formula; functional; work per unit area to rigidly separate the interface [J/m²]
1L WSSe (S side down) in contact with Cu(111); ML-r2SCAN+rVV10; 0.8
monolayer α-In2Se3 (octahedral In down) on Re(0001); ML-r2SCAN+rVV10; 2.9
monolayer HfSe2 on HfSiS; ML-r2SCAN+rVV10; 0.3
1L MoSSe (Se side down) in contact with Rh(100); ML-r2SCAN+rVV10; 1.6
1L phosphorene in contact with Td-MoTe2; ML-r2SCAN+rVV10; 0.3
1L PbI2 in contact with NbS2; ML-r2SCAN+rVV10; 0.2
1L SnS2 in contact with Mg(10-10); ML-r2SCAN+rVV10; 7.2
1L SnSe2 in contact with NiSi2(111); ML-r2SCAN+rVV10; 0.9
1L ZrSe2 in contact with In(001); ML-r2SCAN+rVV10; 0.5
1L MoS2 in contact with PtTe2; ML-r2SCAN+rVV10; 0.3
1L MoSi2N4 in contact with TiC(100); ML-r2SCAN+rVV10; 0.4
1L GaSe in contact with VTe2; ML-r2SCAN+rVV10; 0.3
monolayer PdS2 on RhTe2; ML-r2SCAN+rVV10; 0.3
1L BiOI in contact with Ir(100); ML-r2SCAN+rVV10; 1.0
1L BiOCl in contact with Al(100); ML-r2SCAN+rVV10; 0.2
monolayer antimonene on Ir(100); ML-r2SCAN+rVV10; 2.5